# Properties predicted by machine learning for materials that may not exist (not first-principles results)

Crystal	Symmetry	Case	Method	E_vac − E_VBM [eV]
BeB2S4	P4_2/m, tetragonal	(100) surface	ML-DFT-r2SCAN	6.3
Lu2Ca2LiNaSi2O8F4	P2_1, monoclinic	(100) surface	ML-DFT-r2SCAN	6.2
Ba3ZnMoAs2O12	C2	(10-1) surface	ML-DFT-r2SCAN	6.3
ordered CaTe0.5Se0.5	P4/mmm, tetragonal	(001) surface	ML-r²SCAN+rVV10	5.0
CaNbO2N	Pnma	(010) surface	ML-DFT-r2SCAN	4.7
MnBe2Te3	Imm2, orthorhombic	(100) surface	ML-r²SCAN+rVV10	5.5
ludwigite-type Ni2AlO5B	-	(201) surface	ML-r²SCAN+U	5.6
La2Te2O9	P-1, triclinic	(100) surface	ML-DFT-r2SCAN	6.5
RbTeOF5	P1	(101) surface	ML-r²SCAN+rVV10	8.2
V2Cu5NaTe8	P-42m, tetragonal	(001) surface	ML-DFT-r2SCAN	3.7
TiAl2MgO6	R-3, rhombohedral	(0001) surface	ML-DFT-r2SCAN	5.9
SbTe3As	P-3m1, trigonal	(0001) surface	ML-DFT-r2SCAN	5.0